According to ML-r2SCAN, the Mg-Cr-In-Pt compound Mg4Cr2InPt21 [I-43m] has a shear elastic modulus of 79 GPa.
According to ML-r2SCAN, Ba2Sr9Mg10Al24In [Immm] has a shear elastic modulus of 34.9 GPa.
According to ML-r2SCAN, hafnium manganese silicide (HfMnSi2) [Immm] has a shear elastic modulus of 117 GPa.
At the ML-r2SCAN+U level, manganese hafnium oxide (Mn2HfO6) [C2/m] shows a shear elastic modulus of 101 GPa.
According to ML-r2SCAN, Sr2Zn3Ge3AsPd [P-4m2] has a shear elastic modulus of 29.8 GPa.
At the ML-r2SCAN level, the Mg-Cu-Ca compound MgCu3Ca2 [P4/mmm] shows a shear elastic modulus of 23.6 GPa.
According to ML-r2SCAN+rVV10, ZrSi3Se4S4 [Cc] has a shear elastic modulus of 10.5 GPa.
According to ML-r2SCAN+U+rVV10, platinum aluminum niobium oxide (PtAlNbO6) [P21] has a shear elastic modulus of 107 GPa.
At the ML-r2SCAN+rVV10 level, C10H10N4OS [P-1] shows a shear elastic modulus of 5.6 GPa.
According to ML-r2SCAN, C3H6N6O [C2/c] has a shear elastic modulus of 8.8 GPa.
According to ML-r2SCAN, Nb4KO4F2 [P4/mmm] has a shear elastic modulus of 83 GPa.
At the ML-r2SCAN level, the Ba-Ni-Sn compound BaNiSn2 [Cmcm] shows a shear elastic modulus of 30.9 GPa.
According to ML-r2SCAN, hafnium yttrium boride (HfYB4) [Immm] has a shear elastic modulus of 209 GPa.
At the ML-r2SCAN level, Ru2Ir15NiZn3V15 [C2/m] shows a shear elastic modulus of 126 GPa.
According to ML-r2SCAN, TiSnO4 [I-4m2] has a shear elastic modulus of 56 GPa.
According to ML-r2SCAN, dysprosium ruthenium silicide (DyRuSi2) [Pbcm] has a shear elastic modulus of 77 GPa.